| Compound | Space group | Method | Abbe number |
|---|---|---|---|
| FeCo₂O₃F₃ | P4₂/m, no. 84 | ML-r2SCAN+U shifted to the HSE06 gap | 8.6 |
| K₄SiS₄ | P4₂/nmc, no. 137 | ML-r2SCAN+rVV10 shifted to the HSE06 gap | 25.0 |
| BaAlO₂F | Cmcm, no. 63 | ML-r2SCAN shifted to the HSE06 gap + spin-orbit coupling | 60.1 |
| Co3V2S8 | Cmce | ML-r2SCAN shifted to the HSE06 gap | 6.5 |
| C₁₁H₁₃BrN₂Zn | P2₁, no. 4 | ML-r2SCAN+rVV10 shifted to the HSE06 gap | 21.4 |
| KNb₃O₆(SO₃)₂ | Pbcm, no. 57 | ML-r2SCAN shifted to the HSE06 gap | 17.0 |
| BaI2 | Pbca | ML-r2SCAN+rVV10 shifted to the HSE06 gap | 22.7 |
| SrBi₂O₄ | P2₁/m, no. 11 | ML-r2SCAN+U shifted to the HSE06 gap | 16.0 |
| C₅HIClN₃S | P2₁/c, no. 14 | ML-r2SCAN+rVV10 shifted to the HSE06 gap | 9.6 |
| HoErLuYO₆ | Ibca, no. 73 | ML-r2SCAN shifted to the HSE06 gap | 46.6 |
| B2H3NaN10O3 | P21/c | ML-r2SCAN+rVV10 shifted to the HSE06 gap | 38.8 |
| Na₂SeBr₆ | R3̄, no. 148 | ML-r2SCAN+rVV10 shifted to the HSE06 gap | 5.99 |
| Li2Sr2TeO6 | R-3m | ML-r2SCAN shifted to the HSE06 gap | 47.5 |
| NaReSiO6 | P-1 | ML-r2SCAN shifted to the HSE06 gap | 25.1 |
| Ti(PO₄)F | C2/c, no. 15 | ML-r2SCAN shifted to the HSE06 gap | 20.4 |
| Rb₃LaSc₂Te₆ | C2/m, no. 12 | ML-r2SCAN+rVV10 shifted to the HSE06 gap | 6.3 |
| K₂Sm₂Sn₃O₁₀ | P2₁, no. 4 | ML-r2SCAN shifted to the HSE06 gap | 39.0 |
| KTcO4 | I41/amd | ML-r2SCAN shifted to the HSE06 gap | 21.0 |
| CsLiThSe₃ | Cmcm, no. 63 | ML-r2SCAN+rVV10 shifted to the HSE06 gap | 11.9 |
| C9H10N2S | C2 | ML-r2SCAN+rVV10 shifted to the HSE06 gap | 17.1 |
| Sr₂TlAgI₆ | P2₁/m, no. 11 | ML-r2SCAN+rVV10 shifted to the HSE06 gap | 16.9 |
| LaYAsBr₃ | Cm, no. 8 | ML-r2SCAN+rVV10 shifted to the HSE06 gap | 7.1 |
| RbZnAlF₆ | P3̄1c, no. 163 | ML-r2SCAN shifted to the HSE06 gap | 118 |
| C₁₂H₁₆Zn₃ | P1̄, no. 2 | ML-r2SCAN+rVV10 shifted to the HSE06 gap | 25.5 |